# Estimates from a network trained on simulations

- BaPdAuGa2 (#129), neutral missing Au atom, Au-rich: ML-DFT (r2SCAN) defect formation energy 1.29 eV